Estimated by a model fitted to DFT

ML-r2SCAN+rVV10 gives Fm-3m LaMg3(111) on Immm RbO(011) (remark: this method failed a lab check: work of separation) a separation work of 1.06 J/m².

ML-r2SCAN+rVV10 predicts that a cubic NaF (100)/MoSi2-type OsAl₂ (101) junction has a separation work of 0.78 J/m².

ML-r2SCAN+rVV10 gives the Fe (110)/Ta₂O₅ (110) interface (remark: this method failed a lab check: a work of adhesion's change between two substrates) an ideal work of separation (W_sep) of 1.39 J/m².

ML-r2SCAN+rVV10 predicts that a Chevrel-phase Mo₃Te₄ (112̄0)/cubic ScSe (100) junction has a separation work of 0.68 J/m².

ML-r2SCAN+rVV10 predicts that a hexagonal Re (101̄1)/B2 TmTl (111) junction has a separation work of 3.12 J/m².

ML-r2SCAN+rVV10 gives Pm-3m NbIr3(100) on F-43m AlAs(100) (remark: this method failed a lab check: work of separation) a separation work of 3.82 J/m².

ML-r2SCAN+rVV10 gives Im-3m W(110) on I41/a ZrGeO4(112) (remark: this method failed a lab check: work of separation) a separation work of 2.66 J/m².

ML-r2SCAN+rVV10 predicts that a hexagonal Hf₃Al₃C₅ (0001)/trigonal Ag₂BaS₂ (0001) junction (remark: this method failed a lab check: work of separation) has a separation work of 1.48 J/m².